Approximate values: calculated results with some random noise added.

Going by approximate r²SCAN+rVV10 with HSE06 band edges, the conduction offset (film less substrate) for R-3 SbI3(0001) covered by Fm-3m CaF2(111) should be about 4.1 eV.
Applied to Immm RbO(001) on Pbca PdSe2(001), approximate r²SCAN+rVV10 with HSE06 band edges gives the conduction offset (film less substrate) as about 2.13 eV.
Method: approximate r²SCAN+rVV10 with HSE06 band edges; property: conduction offset (film less substrate); structure: R-3c Al2O3(01-12) on Pbca HfO2(001); value: 1.5 eV.
The approximate r²SCAN+rVV10 with HSE06 band edges prediction for the conduction offset (film less substrate) of F-43m YNiSb(110) covered by Pnma Sb2S3(100) is 0.77 eV.
As for C2/m HgCdO2(010) covered by R-3 MgTiO3(10-14), the conduction offset (film less substrate) with approximate r²SCAN+rVV10 with HSE06 band edges comes out at about 1.89 eV.
Here the conduction offset (film less substrate) for Cmcm CaPtO3(001) on R-3m RbTmO2(0001) (remark: 4f levels left out) is given by approximate r²SCAN+rVV10 with HSE06 band edges as -2.1 eV.
For Imma SiB3(010) on Imma Zn2SnO4(100) [spinel (110)], approximate r²SCAN+rVV10 with HSE06 band edges gives the conduction offset (film less substrate) as 1.09 eV.
For P21/c SrBiO3(010) covered by R-3m NaHF2(01-12), the approximate r²SCAN+rVV10 with HSE06 band edges conduction offset (film less substrate) is 3.8 eV.
